The following values are all machine-learning estimates of the named functional's results, rather than calculations or measurements. Some random noise has been added.

ML-HSE06 | SiC (P63mc) containing Au occupying one Si site and O substituting for C as nearest neighbours (remark: all defects neutral) | pairwise binding energy | 4.2 eV
[ML-HSE06] The binding energy (cost of moving the two defects far apart, all species neutral) for W on the Ge sublattice directly beside the B_Ge substitutional defect in SiGe (F-43m) is 0.1 eV.
The short answer is that the ML-r2SCAN+rVV10 relaxed separation work for Mg(0001) on Mo2C(111) (ζ-Fe2N structure) with H at 3.1 atoms per nm² between them (remark: this method has passed no lab check, and failed one on pairs that react) is 2.50 J/m².
ML-HSE06 puts the defect-pair binding energy for the Ti_Zr substitutional defect and the S interstitial in adjacent positions in the ZrO2 lattice (remark: all defects neutral) at about 1.3 eV.
Applied to Ga substituting for N with one Cu atom in an interstitial position as its nearest neighbour in Si2N2O (remark: all defects neutral), ML-HSE06 gives the binding energy as 4.0 eV.
For substitutional Ca on the Si site and Na on the Ge sublattice side by side in SiGe, ordered as zinc blende (the real alloy is random), the pair binding energy (energy of the isolated neutral defects minus that of the neutral pair) at the ML-HSE06 level of theory is 3.1 eV.
With exchange and correlation described by ML-r2SCAN, the work of separation for In(101) in contact with FeB-type TiSi(001) across an interface containing a sheet density of 8.5e14 Cl atoms per cm² (remark: not checked against measurements) is 0.36 J/m².
Note on Sc occupying one Ge site and interstitial Au side by side in SiGe: pair stabilization energy (energy saved by combining two neutral defects into a neutral complex) with ML-HSE06 is about 3.0 eV.
With the ML-HSE06 functional, the neutral-pair binding energy (positive when the pair is more stable than its separate neutral parts) for As on the Se sublattice as a nearest neighbour of Ca on the W sublattice in monolayer WSe2 works out to 0.36 eV.
The best-site segregation energy (interface minus semiconductor interior) that ML-r2SCAN assigns to an interface between amorphous Dy0.9Si0.1O1.55 and SiGe(001) containing B at an interstitial site (remark: an idealized interface; a learned potential made the glass) is -7.41 eV.
